These calculated values have been blurred a little, so none is exact

1. sinoite (Si2N2O), B_Si-V_N pair: approximate hybrid DFT (HSE06) (remark: B_Si–v_N can rearrange into a lower defect; v_N(0) can rearrange into a lower defect; v_N can rearrange into a lower defect) E_b for neutral defects (> 0 is attractive) 5.59 eV
2. rhombohedral LaAlO3 (space group R-3c), N on O's site next to Si on Al's site: approximate hybrid DFT (HSE06) E_b for N_O[-1] + Si_Al[+1] -> (N_O-Si_Al)[0] (> 0 is attractive) 0.59 eV
3. zinc-blende Si0.5Ge0.5, V_Ge-V_Ge pair, ordered alloy structure: approximate hybrid DFT (HSE06) (remark: v_Ge–v_Ge(-1) can rearrange into a lower defect; v_Ge(0) can rearrange into a lower defect; v_Ge(-1) can rearrange into a lower defect) E_b for V_Ge[-1] + V_Ge[0] -> (V_Ge-V_Ge)[-1] (> 0 is attractive) 1.85 eV
4. α-quartz SiO2 (space group P3221), Al on Si's site next to C on Si's site: approximate hybrid DFT (HSE06) E_b for Al_Si[0] + C_Si[+1] -> (Al_Si-C_Si)[+1] (> 0 is attractive) 0.96 eV
5. ordered Hf0.5Zr0.5O2 (space group Pc), Ga_Hf-Si_Hf pair, ordered alloy structure: approximate hybrid DFT (HSE06) (remark: some electrons of Ga_Hf–Si_Hf(-3) may be the host's own; some electrons of Si_Hf(-2) may be the host's own) E_b for Ga_Hf[-1] + Si_Hf[-2] -> (Ga_Hf-Si_Hf)[-3] (> 0 is attractive) -0.25 eV
6. 4H-SiC (space group P63mc), interstitial N next to interstitial O: approximate hybrid DFT (HSE06) (remark: N_i–O_i can rearrange into a lower defect; N_i can rearrange into a lower defect) E_b for N_i[-1] + O_i[0] -> (N_i-O_i)[-1] (> 0 is attractive) 1.94 eV
7. monoclinic HfO2 (space group P21/c), C on O's site next to Ca on Hf's site: approximate hybrid DFT (HSE06) (remark: the host may rearrange around Ca_Hf(0)) E_b for neutral defects (> 0 is attractive) 4.65 eV
8. c-Si, Pt_Si-S_Si pair: approximate hybrid DFT (HSE06) E_b for Pt_Si[-1] + S_Si[0] + e⁻ -> (Pt_Si-S_Si)[-2] (> 0 is attractive) 1.47 eV
9. zinc-blende GaP, O_P-V_Ga pair: approximate hybrid DFT (HSE06) (remark: v_Ga can rearrange into a lower defect) E_b for O_P[+1] + V_Ga[-1] -> (O_P-V_Ga)[0] (> 0 is attractive) 1.51 eV
10. wurtzite ZnO (space group P6_3mc), In_Zn-Na_Zn pair: approximate hybrid DFT (HSE06) (remark: a level of Na_Zn may be missing) E_b for neutral defects (> 0 is attractive) 3.52 eV
11. rutile GeO2 (space group P4_2/mnm), Al_Ge-Sb_Ge pair: approximate hybrid DFT (HSE06) E_b for neutral defects (> 0 is attractive) 4.31 eV
12. m-ZrO2, La_Zr-Mg_Zr pair: approximate hybrid DFT (HSE06) E_b for Fermi level at the conduction band minimum (> 0 is attractive) 0.02 eV